Predictions of a model fitted to DFT for known or invented materials (not first-principles results)

Calculations on NiCaCrNbO6 [Pc] with ML-HSE06 hybrid DFT yield a predicted band gap of 3.8 eV.
Calculations on a V_{Au}⁰ center in Mn3Au11 [C2/m] (Au-rich conditions) with ML-r2SCAN meta-GGA yield a formation energy E_f of 0.7 eV.